Approximate values from a learned model for known or invented materials (not first-principles results).

NiCoY₄ [Pmc2₁] was studied in ML-r²SCAN, quasi-harmonic to first order, where its average linear CTE at 300 K (r2SCAN) equals 10 ppm/°C.

OsPrBa₂O₆ [C2/m] was studied in ML-r²SCAN, quasi-harmonic to first order, where its average linear CTE at 300 K (r2SCAN) equals 7 ppm/°C.